| Formula | Space group | Case | Theory | Remark | Result |
|---|---|---|---|---|---|
| Ti2V8O15 | #15 | N_O center, under the most favorable growth conditions for the defect | ML-r2SCAN with HSE06 band edges | further charges may be stable | formation energy ΔE_f with the Fermi level at the center of the bandgap 1.08 eV |
| Rb4Ba6LiTa9O32 | #19 | - | ML-r2SCAN meta-GGA | - | effective mass of electrons 2.01 m_0 |
| (11-20)-oriented Na3VOS3 surface | #160 | from the bulk band edges | ML-HSE06 hybrid DFT | - | E_vac − E_VBM 5.63 eV |
| TaSi2(10-10) deposited on cubic CdS(110) | - | - | ML-r2SCAN+rVV10 | this method failed a lab check | ideal work of separation (W_sep) 1.52 J m⁻² |
| Imma Ca3GeO(110) on F-43m LiAlSi(110) | - | - | ML-r2SCAN+rVV10 | this method failed a lab check | ideal work of separation (W_sep) 1.50 J m⁻² |
| Pd2AuTe6 | #12 | - | ML-HSE06 hybrid DFT | - | predicted band-gap energy 0.00 eV |
| GeS2(001)/PbF2(110) | - | - | ML-r2SCAN+rVV10 with HSE06 band edges | - | valence-band edge of the film above that of the substrate -0.04 eV |
| Be3Hf on amorphous SiO2 | - | - | ML-r2SCAN meta-GGA | a learned potential made the glass; this method failed a lab check | effective gate work function φ_m,eff 3.84 eV |
| Sr5Ca3Mn7TiO24 | #8 | - | ML-r2SCAN+U | without LO-TO splitting | highest phonon wavenumber at q = 0 (without LO–TO splitting) 794 cm^-1 |
| Cr26Ni3Cu | Cm | - | ML-r2SCAN meta-GGA | - | shear modulus G 97 GPa |
| amorphous Ge65Te27Se8 | - | - | ML-r2SCAN+rVV10 | a learned potential made the glass | ΔE_f 0.10 eV atom⁻¹ |
| amorphous AlYSiOxNy (Al:Y:Si = 41:34:25, O:N = 80:20) | - | - | ML-HSE06 hybrid DFT | a learned potential made the glass | predicted bandgap energy with band tails included 4.40 eV |
| In(101)/PbF2(111) interface | - | - | ML-r2SCAN+rVV10 with HSE06 band edges | - | E_c − E_F at the interface 1.82 eV |
| Ag8Sb5As3S16 | #1 | - | ML-r2SCAN+rVV10 | - | shear modulus G 12.1 GPa |
| BiSc3Te6 | #11 | - | ML-r2SCAN+rVV10 | - | effective mass of electrons 0.92 m_0 |
| LaHfZn17 | #160 | - | ML-r2SCAN meta-GGA | - | ω_p 3.75 eV |
| Os2ZrSn | #225 | - | ML-HSE06 hybrid DFT | - | predicted band-gap energy 0.64 eV |
| Al0.375Ga0.625N/In0.125Al0.875N on GaN(0001) | - | - | ML-HSE06 + SOC | this method failed a lab check | conduction-band edge of the second layer above that of the first layer 0.20 eV |
| YZrO2N | #164 | - | ML-HSE06 hybrid DFT | - | predicted band-gap energy 3.42 eV |
| InP(110)/CaAl4O7(100) | - | - | ML-r2SCAN+rVV10 with HSE06 band edges | - | valence-band edge of the film above that of the substrate 2.32 eV |
| CuPd(110)/SrO-terminated SrTiO3(001) interface | - | - | ML-r2SCAN+rVV10 with HSE06 band edges | - | E_c − E_F at the interface 1.47 eV |
| YOF(01-12) contacted by YB12(110) | - | - | ML-r2SCAN+rVV10 with HSE06 band edges | this method failed a lab check | E_c − E_F at the interface 2.23 eV |
| Nb3MoRu | #63 | - | ML-r2SCAN meta-GGA | - | formation enthalpy -0.24 eV atom⁻¹ |
| two-layer RhNiTe4 slab | - | - | ML-r2SCAN+rVV10 | this method failed a lab check | work of adhesion (W_ad) 0.743 J m⁻² |